{"formula": "In₀.₇₅Al₀.₁₈₇₅Ga₀.₀₆₂₅As₀.₇₅Sb₀.₂₅/In₀.₃₇₅Al₀.₅₆₂₅Ga₀.₀₆₂₅As₀.₇₅P₀.₂₅ (substrate: GaSb(001))", "xc": "ML-HSE06+SOC", "remark": "this method failed a lab check", "hole barrier from the first layer into the second [eV]": 0.2}